Neural-network predictions for possibly hypothetical materials.

When W₅₀Sc₁₃N₃₇ glass (at.%) is calculated with ML-r2SCAN (remark: a learned potential made the glass), the formation energy is -0.36 eV/atom.
When (SiO₂)₀.₆₅₉(Y₂O₃)₀.₁₀₄(ZrO₂)₀.₁₈₅(Al₂O₃)₀.₀₅₂ glass is calculated with ML-r²SCAN+rVV10 (remark: a learned potential made the glass), the formation energy is -3.25 eV/atom.